Ti2MnNi2Al5 (#127) by ML-DFT-r2SCAN → plasma frequency 2.40 eV
amorphous Si0.78Mg0.22O0.927N0.568 by ML-DFT-r2SCAN (remark: a learned potential made the glass) → formation energy -2.13 eV/atom
amorphous Ni49Zr34Nb17 oxide by ML-r²SCAN+rVV10 (remark: a learned potential made the glass) → density 5.45 g/cm³
Ca3AlSb3 (Cmce), Se on Sb's site, in the growth that favours it most by ML-r²SCAN+rVV10 with HSE06 band edges (remark: further charges may be stable) → formation energy with Fermi level in mid gap 0.83 eV
GaTaO4 (Cmmm) by ML-r²SCAN+U+rVV10 → bulk modulus 229 GPa
amorphous 84.4SiO2·11.5TiO2·4.2La2O3 by ML-DFT-HSE06 (remark: a learned potential made the glass) → predicted gap with tail states 5.05 eV
amorphous In0.5Si0.5N1.17/4H-SiC by ML-r²SCAN with hybrid band edges (remark: a learned potential made the glass; this method failed a lab check) → electron barrier -0.95 eV
Si1−xGex (x = 0.25)/GaAs1−xSbx (x = 0.0625) heterostructure on a (001) Si0.5Ge0.5 substrate by ML-HSE06 with spin–orbit coupling (remark: this method failed a lab check) → hole barrier from the first layer into the second -0.25 eV